ML-r²SCAN gives CeAg4Ga8 (I4/mmm) a daylight transmission at 10 nm thickness of 14.3 %.
ML-r²SCAN predicts that tetragonal lanthanum magnesium ruthenium germanide (LaMgRu₂Ge₂) (P4mm, No. 99) has a daylight transmission at 10 nm thickness of 26.6 %.
ML-r²SCAN gives tetragonal Zr₁₂Ta₅C₄S₃N₁₀ (P4mm, No. 99) a daylight transmission at 10 nm thickness of 38.6 %.
ML-r²SCAN predicts that orthorhombic intermetallic LaPt₂Zn (Pmmn, No. 59) has a daylight transmission at 10 nm thickness of 27.4 %.
ML-r²SCAN gives orthorhombic intermetallic Mn₂Ni₉Au (Pmm2, No. 25) a daylight transmission at 10 nm thickness of 20.5 %.
ML-r²SCAN predicts that La3Al2FeIr12 (P6/mmm) has a daylight transmission at 10 nm thickness of 17.1 %.
ML-r²SCAN predicts that HfTi2SnN (P4/mmm) has a daylight transmission at 10 nm thickness of 26.5 %.
ML-r²SCAN predicts that Ba2NiAu3Sb4 (P-4m2) has a daylight transmission at 10 nm thickness of 30.1 %.